Rough figures, taken from calculations and perturbed at random

sapphire (Al2O3), Hf_Al-V_O pair
functional: approximate HSE06
transition level above valence band (+3/+2): 2.42 eV